Machine-learning estimates, not calculations

## P42/mnm IrO2(101) on P6/mmm NbB2(11-20)
ML-r²SCAN+rVV10 results
W_sep: 3.57 J/m^2

## rhombohedral Ga2O3(01-12)/M'-GdTaO4(001) junction
ML-r²SCAN+rVV10 results
W_sep: 2.27 J/m^2

## cubic Ni3Ge(111)/trigonal Tm2O2S(0001) junction
ML-r²SCAN+rVV10 results
remark: this method failed a lab check: work of separation
W_sep: 1.31 J/m^2

## P-62m TaN(10-10) on Cmcm Ta3N5(001)
ML-r²SCAN+rVV10 results
remark: this method failed a lab check: work of separation
W_sep: 3.67 J/m^2

## WC-type MoP(0001)/defect chalcopyrite ZnAl2Te4(100) junction
ML-r²SCAN+rVV10 results
remark: this method failed a lab check: work of separation
W_sep: 2.06 J/m^2

## fcc Cu(100)/orthorhombic Ca2Sn(001) junction
ML-r²SCAN+rVV10 results
remark: this method failed a lab check: work of separation
W_sep: 1.9 J/m^2

## orthorhombic Ir2Si(010)/cubic MgSe(100) junction
ML-r²SCAN+rVV10 results
remark: this method failed a lab check: work of separation
W_sep: 1.07 J/m^2

## fcc Pt(110)/hexagonal PdTe(10-10) junction
ML-r²SCAN+rVV10 results
W_sep: 2.43 J/m^2